Estimates for ideal, clean interfaces

formula; theory; remark; result
Pmmn TaNi3(001) on Pm-3m ScPt3(111); ML-r2SCAN+rVV10; -; ideal work of separation (W_sep) 4.21 J m⁻²
D0a TaNi3(001)/tetragonal Ba2OTe(001) stack; ML-r2SCAN+rVV10; this method failed a lab check: work of separation; ideal work of separation (W_sep) 1.16 J m⁻²
Cmcm NiB(111) on Pnma Ni2Si(001); ML-r2SCAN+rVV10; -; ideal work of separation (W_sep) 3.46 J m⁻²
Ca(111) coating on zircon-structured ZrSiO4(100); ML-r2SCAN+rVV10; this method failed a lab check: a work of adhesion's change between two substrates; separation work 1.47 J m⁻²
orthorhombic CrB(021)/cubic TmAu(100) stack; ML-r2SCAN+rVV10; -; ideal work of separation (W_sep) 4.18 J m⁻²
R-3 SbI3(10-11) on I-42m Cu2ZnGeS4(001); ML-r2SCAN+rVV10; -; ideal work of separation (W_sep) 0.33 J m⁻²
cubic YH2(111)/orthorhombic RuB2(110) stack; ML-r2SCAN+rVV10; -; ideal work of separation (W_sep) 2.58 J m⁻²
orthorhombic Co2Si(101)/α-B6O(10-11) stack; ML-r2SCAN+rVV10; this method failed a lab check: work of separation; ideal work of separation (W_sep) 3.36 J m⁻²
fcc Th(100)/rhombohedral KLaO2(10-14) stack; ML-r2SCAN+rVV10; this method failed a lab check: work of separation; ideal work of separation (W_sep) 0.76 J m⁻²
hexagonal Hf(10-10)/rhombohedral KHoS2(10-14) stack; ML-r2SCAN+rVV10; this method failed a lab check: work of separation; ideal work of separation (W_sep) 1.6 J m⁻²
I-42d AgGaSe2(110) on Fm-3m Li2S(111); ML-r2SCAN+rVV10; -; ideal work of separation (W_sep) 0.28 J m⁻²
palmierite-type Ba3P2O8(0001)/rhombohedral Bi2Te3(0001) stack; ML-r2SCAN+rVV10; -; ideal work of separation (W_sep) 0.24 J m⁻²
monoclinic Nb2Se(001)/hexagonal Ti(10-11) stack; ML-r2SCAN+rVV10; -; ideal work of separation (W_sep) 2.58 J m⁻²
cubic LaCd(100)/rhombohedral Pd20Te7(01-12) stack; ML-r2SCAN+rVV10; -; ideal work of separation (W_sep) 3.25 J m⁻²
orthorhombic P(010)/cubic BaS(100) stack; ML-r2SCAN+rVV10; -; ideal work of separation (W_sep) 0.5 J m⁻²
β-Ta2N(0001)/trigonal BeF2(10-10) stack; ML-r2SCAN+rVV10; this method failed a lab check: work of separation; ideal work of separation (W_sep) 1.33 J m⁻²